# Predictions of a model fitted to DFT for real and hypothetical materials (not simulated directly)

| Formula | Space group | System | Functional | Remark | Result |
|---|---|---|---|---|---|
| SrLaAgSe₂S | Cmcm | Se vacancy (V_{Se}), in the growth environment that most promotes this defect | ML-r²SCAN+rVV10 with HSE06 band edges | further charges may be stable | formation energy with Fermi level in mid gap 2.92 eV |
| monolayer GaSe on NbS2 | - | - | ML-r²SCAN+rVV10 | - | unrelaxed work of separation 0.27 J/m² |
| Li6Al4Cd3Ge3Te22 | I4/mcm | at 300 K | ML-r2SCAN | - | isotopically pure lattice thermal conductivity 0.63 W/(m K) |
| NbPtSi in contact with InP (001) | - | - | ML-r2SCAN | - | interface energy 1.03 J/m² |